A fitted model's guesses for possibly hypothetical materials:

When the (01-14) surface of TaSe2 [P-3m1] is calculated with ML-r²SCAN+rVV10, the work function is 4.84 eV.
When a (011)-oriented surface of Ta2ReSnGe2 [Pmma] is calculated with ML-DFT (r2SCAN), the work function is 4.51 eV.
When a (131)-oriented surface of TiSi2 (titanium disilicide) [Cmcm] is calculated with ML-DFT (r2SCAN), the work function is 4.43 eV.
We ran ML-DFT (r2SCAN) on a (210)-oriented surface of ZrRu2Al [Fm-3m] and found that its work function is 3.95 eV.
When a (100)-oriented surface of TaNb6Al [Pmm2] is calculated with ML-DFT (r2SCAN), the work function is 4.53 eV.
When the (111) surface of PdSi2 [Pa-3] is calculated with ML-DFT (r2SCAN), the work function is 4.68 eV.
We ran ML-DFT (r2SCAN) on the (112) surface of PdBi2 [I4/mmm] and found that its work function is 4.01 eV.
We ran ML-DFT (r2SCAN) on the (101) surface of Fe2RhSi2 [P4/mbm] and found that its work function is 4.72 eV.